# Learned estimates of DFT results for known or invented materials (not calculations)

We ran ML-DFT-r2SCAN on Bi₂K(0001) (P6₃/mmc) and found that its work function is 2.3 eV. When Na₃O₂Tl (Pnma) is calculated with ML-DFT-HSE06, the estimated energy band gap is 2.6 eV. When Cd4ZnTe5 (I-4) is calculated with ML-DFT-r2SCAN, the estimated energy band gap is 1.3 eV. When O₃RaRbTl (C2/c) is calculated with ML-DFT-r2SCAN, the effective mass of electrons is 0.4 m_0.